ML estimates for known or invented materials.

Task: estimate the ML-r2SCAN result for the Sc-Al-Zr compound Sc₄Al₃Zr (space group P4/mmm, #123).
Answer: second-order elastic constant C66 59.9 GPa

Task: estimate the ML-r²SCAN+U result for BaFe₂O₁₄V₄ (space group P-1, #2).
Answer: second-order elastic constant C66 33.5 GPa

Task: estimate the ML-r²SCAN+U result for Ac₂Co₂Cu₂Mn₃O₁₆Zn₂ (space group I4mm, #107).
Answer: second-order elastic constant C66 83.1 GPa

Q: What does ML-r2SCAN give for the La-Au-Zn compound La₆Au₂Zn (space group Immm, #71)?
A: The second-order elastic constant C66 is 14.9 GPa.